Surrogate-model predictions

[ML-predicted HSE06] low quartz (SiO2), iodine substitutional on oxygen complexed with a magnesium substitutional on silicon (I_O–Mg_Si): association energy (positive = bound) for I_O^{••} + Mg_Si^{•} → (I_O–Mg_Si)^{•••} = 5.32 eV
[ML-HSE06] monoclinic ZrO2 [P21/c], As on Zr's site next to Ba on Zr's site: association energy (positive = bound) for neutral defects = 2.93 eV
[ML-estimated HSE06] GaAs, beryllium substitutional on gallium complexed with interstitial hydrogen (Be_Ga–H_i): association energy (positive = bound) for neutral defects = 2.09 eV
[ML-HSE06] 2H-MoS2 [P63/mmc], Al on Mo's site next to Br on S's site: association energy (positive = bound) for Fermi level at the conduction band minimum = 1.54 eV
[ML-HSE06] HfO2 [Pca21, orthorhombic], silicon substitutional on oxygen complexed with a tungsten substitutional on hafnium (Si_O–W_Hf): association energy (positive = bound) for Si_O′′ + W_Hf^{•} → (Si_O–W_Hf)′ = 2.18 eV
[estimated HSE06] cubic In2O3, titanium substitutional on indium complexed with an yttrium substitutional on indium (Ti_In–Y_In): association energy (positive = bound) for neutral defects = 0.1 eV
[ML-predicted HSE06] Si2N2O [Cmc21], N on O's site next to interstitial Si: association energy (positive = bound) for N_O′ + Si_i^{••} → (N_O–Si_i)^{•} = 3.58 eV
[surrogate HSE06] rhombohedral LaAlO3 [R-3c, rhombohedral], manganese substitutional on aluminum complexed with interstitial iron (Mn_Al–Fe_i): association energy (positive = bound) for Mn_Al′′ + Fe_i^{×} → (Mn_Al–Fe_i)′′ = 0.61 eV
[surrogate HSE06] cubic CaF2, carbon substitutional on fluorine complexed with a lanthanum substitutional on calcium (C_F–La_Ca): association energy (positive = bound) for C_F^{•} + La_Ca^{•} → (C_F–La_Ca)^{••} = -0.07 eV
[ML-estimated HSE06] GaN, interstitial potassium complexed with interstitial manganese (K_i–Mn_i): association energy (positive = bound) for Fermi level at the valence band maximum = -1.12 eV
[ML-estimated HSE06] ZrSiO4 [I41/amd], Li on Zr's site next to N on O's site: association energy (positive = bound) for Li_Zr′ + N_O^{••} → (Li_Zr–N_O)^{•} = 4.21 eV
[ML-estimated HSE06] anatase TiO2 [I41/amd, tetragonal], carbon substitutional on titanium complexed with a calcium substitutional on titanium (C_Ti–Ca_Ti): association energy (positive = bound) for C_Ti^{×} + Ca_Ti′′ → (C_Ti–Ca_Ti)′′ = 0.67 eV
[estimated HSE06] α-Al2O3, bromine substitutional on oxygen complexed with a carbon substitutional on aluminum (Br_O–C_Al): association energy (positive = bound) for Br_O′ + C_Al′′′ → (Br_O–C_Al)′′′′ = 4.93 eV
[surrogate HSE06] 4H-SiC, arsenic substitutional on silicon complexed with a palladium substitutional on silicon (As_Si–Pd_Si): association energy (positive = bound) for As_Si^{•} + Pd_Si^{×} → (As_Si–Pd_Si)^{•} = 0.05 eV
[ML-estimated HSE06] β-Ga2O3 [C2/m], N on O's site next to Sr on Ga's site: association energy (positive = bound) for neutral defects = 1.07 eV
[ML-HSE06] 2H-WSe2 [P63/mmc, hexagonal], lithium substitutional on tungsten complexed with an oxygen substitutional on selenium (Li_W–O_Se): association energy (positive = bound) for Li_W^{×} + O_Se^{×} → (Li_W–O_Se)^{×} = 0.81 eV
[ML-estimated HSE06] hexagonal BN, aluminum substitutional on boron complexed with a sulfur substitutional on nitrogen (Al_B–S_N): association energy (positive = bound) for Al_B^{×} + S_N^{•} → (Al_B–S_N)^{•} = 0.18 eV
[ML-HSE06] hafnon (HfSiO4), carbon substitutional on hafnium complexed with a niobium substitutional on hafnium (C_Hf–Nb_Hf): association energy (positive = bound) for Fermi level in the middle of the gap = 0.53 eV
[ML-HSE06] wurtzite ZnO [P63mc], In on Zn's site next to interstitial Zn: association energy (positive = bound) for In_Zn^{•} + Zn_i^{••} → (In_Zn–Zn_i)^{•••} = -1.12 eV
[ML-HSE06] A-type La2O3, iron substitutional on lanthanum complexed with a nitrogen substitutional on oxygen (Fe_La–N_O): association energy (positive = bound) for neutral defects = 0.63 eV
[ML-predicted HSE06] InGaZnO4 [P2/m, monoclinic], calcium substitutional on zinc complexed with interstitial iron (Ca_Zn–Fe_i), an ordered alloy: association energy (positive = bound) for neutral defects = 0.13 eV
[estimated HSE06] InP, beryllium substitutional on indium complexed with interstitial chromium (Be_In–Cr_i): association energy (positive = bound) for Be_In′ + Cr_i^{••} → (Be_In–Cr_i)^{•} = 1.05 eV
[ML-estimated HSE06] wurtzite BeO, interstitial copper complexed with interstitial hydrogen (Cu_i–H_i): association energy (positive = bound) for Cu_i′ + H_i′ → (Cu_i–H_i)′′ = 0.1 eV
[estimated HSE06] AlN, chlorine substitutional on nitrogen complexed with a sulfur substitutional on nitrogen (Cl_N–S_N): association energy (positive = bound) for Cl_N^{•} + S_N^{•} → (Cl_N–S_N)^{••} = -0.39 eV
[surrogate HSE06] HfZrO4 [Pc, monoclinic], sodium substitutional on hafnium complexed with a phosphorus substitutional on zirconium (Na_Hf–P_Zr), an ordered alloy: association energy (positive = bound) for Na_Hf′ + P_Zr^{•} → (Na_Hf–P_Zr)^{×} = 1.24 eV
[ML-estimated HSE06] C [Fd-3m, cubic], substitutional selenium dopant complexed with interstitial sodium (Se_C–Na_i): association energy (positive = bound) for neutral defects = 1.22 eV
[surrogate HSE06] CdTe, hafnium substitutional on cadmium complexed with interstitial hydrogen (Hf_Cd–H_i): association energy (positive = bound) for neutral defects = 1.42 eV
[ML-estimated HSE06] cubic BAs [F-43m], Si on As's site next to interstitial Li: association energy (positive = bound) for Si_As′ + Li_i^{•} → (Si_As–Li_i)^{×} = 0.65 eV
[surrogate HSE06] Si, substitutional antimony dopant complexed with interstitial copper (Sb_Si–Cu_i): association energy (positive = bound) for Fermi level at the valence band maximum = -0.4 eV
[ML-predicted HSE06] romarchite (SnO), scandium substitutional on tin complexed with interstitial nitrogen (Sc_Sn–N_i): association energy (positive = bound) for neutral defects = 1.45 eV
[ML-estimated HSE06] cubic Sc2O3, arsenic substitutional on oxygen complexed with an indium substitutional on scandium (As_O–In_Sc): association energy (positive = bound) for As_O^{••} + In_Sc^{×} → (As_O–In_Sc)^{••} = 0.41 eV
[ML-HSE06] zinc blende SiGe, carbon substitutional on silicon complexed with a gallium substitutional on silicon (C_Si–Ga_Si), an ordered alloy: association energy (positive = bound) for C_Si^{×} + Ga_Si′ → (C_Si–Ga_Si)′ = 0.09 eV